The following values are all machine-learning estimates of the named functional's results, rather than calculations or measurements. Some random noise has been added.

Our ML-predicted HSE06 estimate of the defect-pair binding energy (all species neutral, positive for attraction) for the nearest-neighbour configuration of the W_i defect and substitutional Zn on the Ge site in Ge is 1.5 eV.
ML-predicted r2SCAN+rVV10 | Ir(001)/anti-CdI2-type Nb2C(01-11) with 1.1e15 N atoms per square centimetre between film and substrate (remark: this method has passed no lab check, and failed one on pairs that react) | work of separation | about 2.4 J/m2
For an interface between PdGe (MnP type) and Si(001) containing the O_i defect (remark: an idealized interface), we find the ML-predicted r2SCAN segregation energy (energy change on moving the dopant from inside the semiconductor to its most stable interface site) to be about -0.1 eV.
In the ML-predicted HSE06 description of the nearest-neighbour pair of one Zr atom in place of a host Ge atom and the Cu_Ge substitutional defect in germanium (remark: all defects neutral), the binding energy is about 1.6 eV.
The ML-predicted HSE06 prediction for the binding energy (separated minus paired, all defects neutral) of a single Co interstitial adjacent to S at a site normally held by Si in Si (Fd-3m) is 1.25 eV.
At the ML-predicted HSE06 level, the binding energy (neutral pair relative to its separate neutral parts, positive if bound) for a single Au interstitial and substitutional Pt on the Ge site side by side in germanium is 1.1 eV.
ML-predicted r2SCAN dopant segregation energy for As occupying one Si site at an interface site in the In/Si(110) stack (remark: an idealized interface): -1.4 eV.
The predicted separation energy per unit area (after relaxation, impurity kept on the side that minimizes the energy) for the Os(0001)/B-type pentoxide-type Nb2O5(111) interface with 1.4e15 atoms/cm² of Cr (remark: this method failed a lab check: a work of adhesion's change between two substrates), using ML-predicted r2SCAN+rVV10, is about 3.34 J/m².
Note on one Sr atom in place of a host Ga atom with the Au_Ga substitutional defect as its nearest neighbour in GaAs (F-43m): binding energy (separated minus paired, all defects neutral) with ML-predicted HSE06 is 0.7 eV.
With exchange and correlation described by ML-predicted HSE06, the binding energy (energy released when two neutral defects form a neutral pair) for C at an interstitial site trapped at the S monovacancy in zinc-blende ZnS is 4.5 eV.
For Bi on the O sublattice in the first coordination shell of Sb at a site normally held by O in monoclinic ZrO2, the pair dissociation energy (energy needed to split the neutral pair into isolated neutral defects) expected from ML-predicted HSE06 is about 1.4 eV.
The table lists the ML-predicted HSE06 interstitial binding energy (relative to the existing neutral cluster and a distant neutral interstitial, positive if bound) for interstitial Cu bound to a cluster of one Ge substituted next to a vacancy in silicon as about 3.90 eV.
The entry for a single Sb atom replacing O with substitutional S on the O site as its nearest neighbour in MgO (Fm-3m) records the ML-predicted HSE06 binding energy (drop in energy from two distant neutral defects to one neutral pair) as about -0.03 eV.
The ML-predicted HSE06 functional places the neutral binding energy (referenced to the two isolated neutral defects, positive if pairing is favoured) for the nearest-neighbour configuration of an interstitial Hf atom and the Mg-on-Ti substitution in TiO2 (I41/amd) at about 4.9 eV.
